# Neural-network predictions (not first-principles results)

When B2Dy3Ir7 (R-3m) is calculated with ML-DFT (r2SCAN), the formation energy per atom is -0.8 eV/atom.